Q: What does ML-BEEF-vdW, on RPBE's structures give for the (10-11) Hf<sub>4</sub>AlC<sub>2</sub>Sb surface in P-6m2?
A: The adsorption energy ΔE<sub>ads</sub> of OH calculated with the BEEF-vdW functional is -2.17 eV.

Task: estimate the ML-PBE0 result for lithium formate monohydrate (CH<sub>3</sub>LiO<sub>3</sub>).
Answer: high-frequency relative permittivity 2.03